At the ML-r2SCAN level, As2PIr (Cmcm) shows an energy of cohesion of 4.4 eV atom⁻¹. At the ML-r2SCAN level, Hf3Al8Pd5Rh4 (P1) shows an energy of cohesion of 5.4 eV atom⁻¹. At the ML-r2SCAN level, Y2IrZnC (P4/mmm) shows an energy of cohesion of 5.5 eV atom⁻¹. According to ML-r2SCAN, Ta4CrMn3 (P4/mmm) has an energy of cohesion of 5.7 eV atom⁻¹. According to ML-r2SCAN+rVV10, K3NiPSe4 (P2_13) has an energy of cohesion of 3.3 eV atom⁻¹. At the ML-r2SCAN level, TaV2YC2 (P6_3/mmc) shows an energy of cohesion of 6.6 eV atom⁻¹. According to ML-r2SCAN, Au6Mn2Ga (Immm) has an energy of cohesion of 3.5 eV atom⁻¹. At the ML-r2SCAN+rVV10 level, Tl2CuHBr6 (P2_1/c) shows an energy of cohesion of 2.6 eV atom⁻¹. At the ML-r2SCAN level, CaLa2Sn9 (Cmcm) shows an energy of cohesion of 3.8 eV atom⁻¹. At the ML-r2SCAN level, LuNbF6 (Pm) shows an energy of cohesion of 5.7 eV atom⁻¹. According to ML-r2SCAN, Cs3Ti2TaN6 (R3m) has an energy of cohesion of 5.0 eV atom⁻¹. According to ML-r2SCAN, Mg2ScNb4C2 (P-6c2) has an energy of cohesion of 5.7 eV atom⁻¹. According to ML-r2SCAN+rVV10, Ag2ScInSe4 (P2/m) has an energy of cohesion of 3.8 eV atom⁻¹. At the ML-r2SCAN level, Sn3AsTe2 (Imm2) shows an energy of cohesion of 3.0 eV atom⁻¹. According to ML-r2SCAN+rVV10, PtAuSn4 (P4/mmm) has an energy of cohesion of 4.1 eV atom⁻¹. According to ML-r2SCAN, Li2CoRuSb8 (P2/m) has an energy of cohesion of 3.1 eV atom⁻¹. At the ML-r2SCAN level, Ti9ZnIn4GeN6 (I4mm) shows an energy of cohesion of 5.3 eV atom⁻¹. According to ML-r2SCAN+rVV10, In5Sb3O3 (Cm) has an energy of cohesion of 3.5 eV atom⁻¹. At the ML-r2SCAN level, Zr4CuAu (P4/mmm) shows an energy of cohesion of 5.3 eV atom⁻¹. According to ML-r2SCAN+rVV10, KLiS (R-3c) has an energy of cohesion of 3.3 eV atom⁻¹. At the ML-r2SCAN+rVV10 level, BaEu2As2 (Fddd) shows an energy of cohesion of 4.0 eV atom⁻¹. At the ML-r2SCAN+rVV10 level, Cu3GaP2 (I-42d) shows an energy of cohesion of 3.9 eV atom⁻¹. According to ML-r2SCAN, Ru3SeO5 (Pmn2_1) has an energy of cohesion of 4.9 eV atom⁻¹. According to ML-r2SCAN, Hf4Ru12Co3 (P4/mmm) has an energy of cohesion of 6.3 eV atom⁻¹. According to ML-r2SCAN+rVV10, Na4CeDy3S8 (R-3m) has an energy of cohesion of 5.1 eV atom⁻¹. According to ML-r2SCAN, ordered K2.5Li0.5Sb (Pmn2_1) has an energy of cohesion of 2.0 eV atom⁻¹. According to ML-r2SCAN, La2Ni4GeP3 (P4mm) has an energy of cohesion of 5.0 eV atom⁻¹. At the ML-r2SCAN level, SrMnHf2Se6 (R3) shows an energy of cohesion of 4.8 eV atom⁻¹. According to ML-r2SCAN, Ce3Ta2GaAg3Pt3 (F-43m) has an energy of cohesion of 5.2 eV atom⁻¹. According to ML-r2SCAN, Zr3CuC (Cmcm) has an energy of cohesion of 6.2 eV atom⁻¹. At the ML-r2SCAN level, Y2NiGeTe6 (Amm2) shows an energy of cohesion of 3.9 eV atom⁻¹. At the ML-r2SCAN level, VZnFe2Bi (P1) shows an energy of cohesion of 3.5 eV atom⁻¹.